# ML estimates for real and hypothetical materials

With ML-r²SCAN, we obtain for a stack with a mixed oxide of gallium (75%) and titanium (25%) between amorphous SiO<sub>2</sub> and amorphous HfO<sub>2</sub> (remark: a learned potential made the glass; this method failed a lab check; the HfO2 is largely crystalline) a change in threshold voltage of 0.108 V. With ML-r²SCAN+rVV10 with HSE06 band edges, we obtain for the Ag<sub>2</sub>ZnSnS<sub>4</sub>(103)/Ag<sub>2</sub>GeO<sub>3</sub>(010) interface a valence band discontinuity ΔE<sub>v</sub> (positive if higher in the film) of 0.37 eV. Calculations on the YPt<sub>3</sub>–InAlP<sub>2</sub>(110) interface with ML-r²SCAN with HSE06 band edges (remark: this method failed a lab check) yield a barrier height Φ<sub>Bn</sub> of 1.13 eV. With ML-r²SCAN, we obtain for the (010) surface of barium aluminum indium arsenide (Ba<sub>15</sub>Al<sub>6</sub>In<sub>4</sub>As<sub>20</sub>) (No. 2) (from the bulk band edges) a valence band maximum below the vacuum level of 3.13 eV. With ML-r²SCAN, we obtain for LiTeF<sub>5</sub> (No. 9) an average electron effective mass of 1.93 m_e. Calculations on the (011) surface of PdGe (Pnma) with ML-RPBE yield an adsorption energy of CH<sub>3</sub> calculated with the RPBE functional of 0.60 eV. Calculations on the a-Al<sub>0.9</sub>Lu<sub>0.1</sub>O<sub>1.5</sub>/4H-SiC interface with ML-r²SCAN with hybrid band edges (remark: a learned potential made the glass; this method failed a lab check) yield a conduction band discontinuity ΔE<sub>c</sub> (positive if higher in the insulator) of 0.91 eV. With ML-r²SCAN with hybrid band edges, we obtain for the a-AlTaO<sub>4</sub>/WS<sub>2</sub> monolayer interface (remark: a learned potential made the glass; this method failed a lab check) a conduction band discontinuity ΔE<sub>c</sub> (positive if higher in the insulator) of 1.15 eV.